PdRuAl2 [No. 123] / ML-r²SCAN / bulk/shear modulus ratio 1.8
Be2ZnSe2S [No. 36] / ML-r²SCAN / max. piezo charge constant d (shear mode) 2.0 pC/N
Ag8Be16Ga7BS32 [No. 2] / ML-r2SCANh / ρ_calc 3.8 g/cc
SrSiS3 [No. 61] / ML-r²SCAN / vib. free energy (600 K) -119 meV atom⁻¹
Ta3Al4GaCu10Rh6 [No. 194] / ML-r²SCAN / interband contribution to ε_2 at 0.5 eV 74
Y2CoInN [No. 123] / ML-r²SCAN / interband contribution to ε_2 at 3 eV 12
Sr2CaAs2 [No. 72] / ML-r2SCAN+rVV10 shifted to the HSE06 gap / zero-frequency electronic refractive index 2.7
MgCuP [No. 62], interstitial H / ML-DD-RSH-CAM (remark: further charges may be stable) / (0/+1) level's depth below the conduction band minimum 0.1 eV
HgCl2 (corrosive sublimate) [No. 186] / ML-r2SCAN+rVV10 / constant-volume specific heat capacity at 298 K 0.26 J/g·K
Mg3NiO4 [No. 65] / ML-r²SCAN / phonon cutoff frequency 683 cm-1
BaSc2Si3O10 [No. 11], at 300 K / ML-r²SCAN / κ-weighted median phonon speed 3.1 km/s
Ti2Mn2N [P-6m2] / ML-r²SCAN / ρ_calc 5.8 g/cc
P63/mmc Ti3Al(10-10) on Pbam Ca2SnO4(101) / ML-r2SCAN+rVV10 with HSE06 band edges (remark: this method failed a lab check) / p-type Schottky barrier height 4.0 eV
SrYAgS3 [P21/m] / ML-r²SCAN / band gap E_g neglecting spin-orbit coupling (r2SCAN) 1.4 eV
Zn4CoPd3 [Pmm2] / ML-r²SCAN / elastic constant C11 209 GPa
ScTiPd2Al4 [No. 38] / ML-r²SCAN / maximum plasma energy ħω_p 3.6 eV
CdIr2Se5 [P2/m] / ML-r2SCAN+rVV10 / electron DOS effective mass 1.0 m_0
Ba2Nb2TeO10 [No. 61] / ML-r²SCAN / electron mass parallel to the c-axis 3 m_0
Si3TeS2 [No. 156] / ML-r²SCAN / N(E_F) 0.11 per eV per atom
Cs3Y2CrF12 [No. 72] / ML-r2SCAN+U / ρ_calc 4.4 g/cc
amorphous B2O3-Al2O3-SiO2 (21.4 mol% SiO2 and 20.5 mol% Al2O3, balance B2O3) / ML-r2SCAN+rVV10 (remark: a learned potential made the glass) / mean bond length ⟨d⟩ 1.51 Å
K2Mg3SiP4 [C222] / ML-r²SCAN / vib. free energy (298 K) -1 meV atom⁻¹
AgCdInSe3 [No. 8], N dopant on a Se site, in the growth that favours it most / ML-r2SCAN+rVV10 with HSE06 band edges (remark: further charges may be stable) / defect formation energy of the 0 charge state for E_F at the valence band edge 3.6 eV
NbSe [C2/m] / ML-r²SCAN / Im(ε) at 633 nm 17